Values estimated by a neural network for known or invented materials (not first-principles results).

## tungsten disilicide (001) contact to magnesium germanium arsenide (001), fit 2
ML-r2SCAN+rVV10 with HSE06 band edges results
remark: this method failed a lab check
Schottky barrier height for electrons: 1.01 eV

## zirconium monogermanide (001) contact to RbBiS₂(10-14) [R-3m]
ML-r2SCAN+rVV10 with HSE06 band edges results
remark: this method failed a lab check
Schottky barrier height for electrons: -0.24 eV

## NbRu(101) contact to HfGeTe₄(010)
ML-r2SCAN+rVV10 with HSE06 band edges results
remark: this method failed a lab check
Schottky barrier height for electrons: 0.28 eV

## niobium diarsenide (001) contact to indium monoselenide (0001) [P-6m2], fit 2
ML-r2SCAN+rVV10 with HSE06 band edges results
remark: this method failed a lab check
Schottky barrier height for electrons: 0.05 eV

## titanium trialuminide (001) contact to aluminum antimonide (110)
ML-r2SCAN+rVV10 with HSE06 band edges results
remark: this method failed a lab check
Schottky barrier height for electrons: 0.93 eV

## TaNi₃(001) contact to potassium magnesium hydride (110)
ML-r2SCAN+rVV10 with HSE06 band edges results
remark: this method failed a lab check
Schottky barrier height for electrons: 0.71 eV

## diplatinum silicide (112) contact to SiGe(110)
ML-r2SCAN+rVV10 with HSE06 band edges results
remark: this method failed a lab check
Schottky barrier height for electrons: 0.76 eV

## silver(110) contact to Zn₂PN₃(100)
ML-r2SCAN+rVV10 with HSE06 band edges results
remark: this method failed a lab check
Schottky barrier height for electrons: 2.28 eV

## Pnma Ru2Si(001) on F-43m CdS(100)
ML-r2SCAN+rVV10 with HSE06 band edges results
remark: this method failed a lab check
Schottky barrier height for electrons: 0.60 eV

## chromium aluminum carbide (0001) contact to yttrium niobate (22-1), fit 2
ML-r2SCAN+rVV10 with HSE06 band edges results
remark: this method failed a lab check
Schottky barrier height for electrons: 1.07 eV

## copper monotelluride (001) contact to copper germanium selenide (010)
ML-r2SCAN+rVV10 with HSE06 band edges results
remark: this method failed a lab check
Schottky barrier height for electrons: 0.07 eV

## titanium nitride (100) contact to lead zirconate (001)
ML-r2SCAN+rVV10 with HSE06 band edges results
remark: this method failed a lab check
Schottky barrier height for electrons: 0.07 eV

## Pm-3m YB6(110) on F-43m AlSb(110)
ML-r2SCAN+rVV10 with HSE06 band edges results
remark: this method failed a lab check
Schottky barrier height for electrons: 1.04 eV

## P63/mmc Re(10-10) on P-3m1 HfS2(0001)
ML-r2SCAN+rVV10 with HSE06 band edges results
remark: this method failed a lab check
Schottky barrier height for electrons: 0.26 eV

## Cu₃Al(001) contact to calcium zirconate (001)
ML-r2SCAN+rVV10 with HSE06 band edges results
remark: this method failed a lab check
Schottky barrier height for electrons: 1.52 eV

## ruthenium diboride (110) contact to HoAuSn(110), fit 2
ML-r2SCAN+rVV10 with HSE06 band edges results
remark: this method failed a lab check; 4f levels left out
Schottky barrier height for electrons: 0.01 eV

## Cmcm TiSi2(021) on F-43m AgI(100)
ML-r2SCAN+rVV10 with HSE06 band edges results
remark: this method failed a lab check
Schottky barrier height for electrons: 1.33 eV

## molybdenum disilicide (001) contact to Ga₂AsP(001) [zincblende (100)]
ML-r2SCAN+rVV10 with HSE06 band edges results
remark: this method failed a lab check
Schottky barrier height for electrons: 1.15 eV

## P6/mmm LaGa2(10-12) on P42/mnm ZnSb2O6(100)
ML-r2SCAN+rVV10 with HSE06 band edges results
remark: this method failed a lab check
Schottky barrier height for electrons: -0.61 eV

## Pm-3m MgAu(110) on Pnma CaTiO3(100)
ML-r2SCAN+rVV10 with HSE06 band edges results
remark: this method failed a lab check
Schottky barrier height for electrons: 0.19 eV

## MgPd(110) contact to ScAlN₂(110) [wurtzite (10-10)], fit 4
ML-r2SCAN+rVV10 with HSE06 band edges results
remark: this method failed a lab check
Schottky barrier height for electrons: 2.05 eV

## niobium ditelluride (10-1) contact to boron arsenide (110)
ML-r2SCAN+rVV10 with HSE06 band edges results
remark: this method failed a lab check
Schottky barrier height for electrons: 1.28 eV

## aluminum(111) contact to strontium orthotitanate (001)
ML-r2SCAN+rVV10 with HSE06 band edges results
remark: this method failed a lab check
Schottky barrier height for electrons: -0.02 eV

## tantalum arsenide (001) contact to potassium lanthanum sulfide (10-14)
ML-r2SCAN+rVV10 with HSE06 band edges results
remark: this method failed a lab check
Schottky barrier height for electrons: 0.47 eV

## gold(100) contact to germanium ditelluride (010) [Ibam]
ML-r2SCAN+rVV10 with HSE06 band edges results
remark: this method failed a lab check
Schottky barrier height for electrons: 0.12 eV

## technetium(0001) contact to bismuth selenide (0001)
ML-r2SCAN+rVV10 with HSE06 band edges results
remark: this method failed a lab check
Schottky barrier height for electrons: -0.78 eV

## tantalum(110) contact to zinc tungstate (010)
ML-r2SCAN+rVV10 with HSE06 band edges results
remark: this method failed a lab check
Schottky barrier height for electrons: 0.30 eV

## niobium tetratelluride (111) contact to sodium lutetium sulfide (10-14)
ML-r2SCAN+rVV10 with HSE06 band edges results
remark: this method failed a lab check
Schottky barrier height for electrons: 1.90 eV

## Im-3m Ta(110) on C2/c Y2MoO6(110)
ML-r2SCAN+rVV10 with HSE06 band edges results
remark: this method failed a lab check
Schottky barrier height for electrons: 0.34 eV

## niobium phosphide (101) contact to InGaP₂(100) [zincblende (110)]
ML-r2SCAN+rVV10 with HSE06 band edges results
remark: this method failed a lab check
Schottky barrier height for electrons: 0.82 eV

## tantalum diantimonide (20-1) contact to lead chlorofluoride (001)
ML-r2SCAN+rVV10 with HSE06 band edges results
remark: this method failed a lab check
Schottky barrier height for electrons: 1.14 eV

## dysprosium dihydride (111) contact to thallium antimony telluride (0001)
ML-r2SCAN+rVV10 with HSE06 band edges results
remark: this method failed a lab check; 4f levels left out
Schottky barrier height for electrons: -0.37 eV